Rough figures, taken from calculations and perturbed at random

Q: What does approximate HSE give for Sc on Si's site next to interstitial C in 4H-SiC in P63mc?
A: The binding energy E_b for neutral pair from neutral constituents (> 0 is attractive) is 2.2 eV.

Task: estimate the approximate HSE result for a tungsten-on-hafnium substitution (WHf) in baddeleyite-type HfO₂ (remark: some electrons of W_Hf(-3) may be the host's own).
Answer: (−1/−3) charge transition level above the VBM 5.27 eV

Task: estimate the approximate HSE result for N on O's site next to N on O's site in θ-Al2O3 in C2/m.
Answer: binding energy E_b for p-type limit, E_F = E_v (> 0 is attractive) 1.49 eV

Q: What does approximate HSE give for a silver–vacancy defect pair (AgZn–VO) in B4 ZnO?
A: The binding energy E_b for neutral pair from neutral constituents (> 0 is attractive) is 1.72 eV.